Predictions of a model fitted to DFT for real and hypothetical materials (not first-principles results)

- lithium orthogermanate (Cmcm, no. 63), F-for-O substitution (F$_\text{O}$): ML-r2SCAN with HSE06 band edges (remark: further charges may be stable) transition level above valence band (+1/0) 4.3 eV
- GdSc14TiO24 (P1): ML-r2SCAN hole mass 44 m_e